Machine-learning estimates, not calculations

compound  theory  remark  result
Pm-3m BaSnO3(100) on Fm-3m PbS(110)  estimated r2SCAN+rVV10  -  ideal work of separation (W_sep) 1.12 J/m^2
C2/m NbSb2(001) on Pnma Cs2S(001)  estimated r2SCAN+rVV10  this method failed a lab check: work of separation  ideal work of separation (W_sep) 0.67 J/m^2
Fm-3m NaBr(110) on C2/m BaBiO3(111)  estimated r2SCAN+rVV10  -  ideal work of separation (W_sep) 0.59 J/m^2
Pm-3m RbCaF3(110) with a Pm-3m HfRu(110) overlayer  estimated r2SCAN+rVV10  this method failed a lab check: work of separation  ideal work of separation (W_sep) 1.05 J/m^2
R-3m YOF(0001) with a C2/c Bi2Ti4O11(201) overlayer  estimated r2SCAN+rVV10  -  ideal work of separation (W_sep) 0.68 J/m^2
Pnma MoGe2(001) with an I4/mmm TiH2(112) overlayer  estimated r2SCAN+rVV10  -  ideal work of separation (W_sep) 2.51 J/m^2
Fm-3m HoTe(100) with a Fm-3m HfC(100) overlayer  estimated r2SCAN+rVV10  -  ideal work of separation (W_sep) 1.13 J/m^2
Im-3m Ta(111) with a P6_3/mcm Zr5Al3C(0001) overlayer  estimated r2SCAN+rVV10  -  ideal work of separation (W_sep) 5.16 J/m^2
P6_3/mmc MoS2(0001) with a Fm-3m Ag(100) overlayer  estimated r2SCAN+rVV10  this method failed a lab check: work of separation  ideal work of separation (W_sep) 0.81 J/m^2
P42/mnm RuO2(101) on I41/amd YSi2(001)  estimated r2SCAN+rVV10  -  ideal work of separation (W_sep) 3.54 J/m^2
Pm-3n Nb3Au(110) with a P-62m Pt2Ge(10-10) overlayer  estimated r2SCAN+rVV10  -  ideal work of separation (W_sep) 4.71 J/m^2
Cmcm ScSi(111) with a Pm-3m SmRh(100) overlayer  estimated r2SCAN+rVV10  -  ideal work of separation (W_sep) 3.54 J/m^2
R-3m KDyS2(10-14) with a Cmc2_1 Sr2Nb2O7(010) overlayer  estimated r2SCAN+rVV10  -  ideal work of separation (W_sep) 0.83 J/m^2
X1 oxyorthosilicate-structured La2SiO5(100) covered by Cd(0001)  estimated r2SCAN+rVV10  this method failed a lab check: a work of adhesion's change between two substrates  separation work 0.69 J/m^2
Pnma YCuS2(100) with a P6_3/mmc AlTi4N3(0001) overlayer  estimated r2SCAN+rVV10  this method failed a lab check: work of separation  ideal work of separation (W_sep) 2.14 J/m^2
Fd-3m YRh2(100) on Pm-3m Pd3Sn(100)  estimated r2SCAN+rVV10  -  ideal work of separation (W_sep) 3.58 J/m^2
Pm-3m TlBr(100) with a F-43m ZnTe(100) overlayer  estimated r2SCAN+rVV10  -  ideal work of separation (W_sep) 0.31 J/m^2
Cmcm NbB(010) with a R-3m PdCoO2(01-15) overlayer  estimated r2SCAN+rVV10  -  ideal work of separation (W_sep) 4.25 J/m^2
P4_2/mnm MnF2(100) with a Pm-3m ScPt(110) overlayer  estimated r2SCAN+rVV10  this method failed a lab check: work of separation  ideal work of separation (W_sep) 1.92 J/m^2
P-31m Ta2N(10-10) with a Fm-3m Cu(110) overlayer  estimated r2SCAN+rVV10  -  ideal work of separation (W_sep) 3.28 J/m^2
Cmmm Nb5B6(010) with an I4/mcm W5Si3(100) overlayer  estimated r2SCAN+rVV10  -  ideal work of separation (W_sep) 3.28 J/m^2
P6/mmm VB2(10-12) with an I4/mcm CuAl2(101) overlayer  estimated r2SCAN+rVV10  -  ideal work of separation (W_sep) 3.3 J/m^2
Cmcm TiSi2(010) with a Fm-3m Au(100) overlayer  estimated r2SCAN+rVV10  -  ideal work of separation (W_sep) 2.85 J/m^2
F-43m GaSb(110) with a F-43m BN(100) overlayer  estimated r2SCAN+rVV10  -  ideal work of separation (W_sep) 0.89 J/m^2
Pm-3m LaMg(100) with a Pnma ZrGe(110) overlayer  estimated r2SCAN+rVV10  -  ideal work of separation (W_sep) 2.2 J/m^2
Immm LiC(011) with a Pm-3m RuAl(110) overlayer  estimated r2SCAN+rVV10  this method failed a lab check: work of separation  ideal work of separation (W_sep) 2.27 J/m^2
Fd-3m La2Zr2O7(110) with a Cmc2_1 K2Se3(100) overlayer  estimated r2SCAN+rVV10  -  ideal work of separation (W_sep) 0.46 J/m^2
P4/mmm Ba2Nb5O9(001) with a P4/mmm NbRu(111) overlayer  estimated r2SCAN+rVV10  -  ideal work of separation (W_sep) 2.72 J/m^2
Pm-3m ZrRh3(110) on P4/nmm LaCuOS(001)  estimated r2SCAN+rVV10  this method failed a lab check: work of separation  ideal work of separation (W_sep) 2.77 J/m^2
Ca(111) on MgB2(10−11) (aluminium diboride structure)  estimated r2SCAN+rVV10  this method has passed no lab check, and failed one on pairs that react  separation work 1.79 J/m^2
P-31c Ti3O(10-10) with a P2_1/m Ta2Se3(10-1) overlayer  estimated r2SCAN+rVV10  -  ideal work of separation (W_sep) 1.85 J/m^2
P2_1/c La2Si2O7(011) with a F-43m CuCl(100) overlayer  estimated r2SCAN+rVV10  -  ideal work of separation (W_sep) 1.09 J/m^2